| crystal | symmetry | system | functional | remark | result |
|---|---|---|---|---|---|
| tetragonal Ga$_4$Ir$_6$Ni$_5$Ru$_6$ | No. 129 | - | ML-DFT-r2SCAN | - | unscreened plasma frequency 3.46 eV |
| triclinic Ca$_8$O$_{20}$TeW$_3$ | No. 2 | - | ML-PBEsol+U | without LO-TO splitting | highest optical phonon frequency at Γ 869 cm-1 |
| cubic GaIn$_3$P$_4$ | No. 215 | V$_{In}$ migration, ion charge: 3, path: the easiest | ML-r2SCAN+rVV10 on a learned potential's paths | - | migration barrier 1.62 eV |
| tetragonal Hf$_2$Rh$_5$Sc$_2$Ti | No. 127 | - | ML-DFT-r2SCAN | - | formation enthalpy -0.95 eV per atom |
| orthorhombic Ca$_3$Li$_2$O$_{18}$Sc$_4$Sr$_3$ | No. 63 | - | ML-DFT-r2SCAN | - | m$_e$* 1.67 m₀ |
| P4/nmm CaHI(001) on P63/mmc Na3Sb(10-10) | - | - | ML-r2SCAN+rVV10 with HSE06 band edges | - | valence band offset ΔE$_v$ (positive if lower in Na$_3$Sb) -3.33 eV |
| TaTi2Zn6Rh4Au | Cmcm | - | ML-DFT-r2SCAN | - | unscreened plasma frequency 2.79 eV |
| rhombohedral F$_6$HfY | No. 166 | - | ML-r2SCAN+U and HSE06 | - | optical dielectric constant 2.18 |
| Y4BiCd3O12 | P-1 | - | ML-r2SCAN+U | - | shear modulus 51 GPa |
| monoclinic Al$_2$GeMnN$_8$OSn$_2$Zn | No. 7 | - | ML-DFT-HSE06 | - | predicted E$_{gap}$ 1.75 eV |
| hexagonal Cd$_4$N$_4$Sm$_7$Tb | No. 187 | - | ML-DFT-r2SCAN | 4f levels left out | predicted E$_{gap}$ 0.00 eV |
| NbPd$_3$(112) on top of tantalum(110) | - | - | ML-r2SCAN+rVV10 | this method failed a lab check | work of separation (WoS) 4.92 J m-2 |
| divanadium carbide/InGaAs$_2$(001) Schottky contact | - | - | ML-r2SCAN with HSE06 band edges | this method failed a lab check | Schottky barrier to the conduction band -0.09 eV |
| triclinic Ag$_3$ScZn$_{15}$ (100) surface | No. 1 | - | ML-DFT-r2SCAN | - | E$_{vac}$ − E$_F$ 4.29 eV |
| cubic Au$_2$Ca$_6$Rh$_7$Ru$_3$ (111) surface | No. 221 | - | ML-RPBE | - | ΔE$_{ads}$(OH) at the RPBE level -1.13 eV |
| Pd3RhTe6 | R3 | - | ML-r2SCAN, from the Fermi surface | - | mean intraband plasma frequency 3.19 eV |